Estimates for ideal, clean interfaces

## ScAl3(111) on a BaZrO3(100) substrate
ML-estimated r2SCAN+rVV10 results
remark: this method failed a lab check: work of separation
work of separation: 1.2 J/m²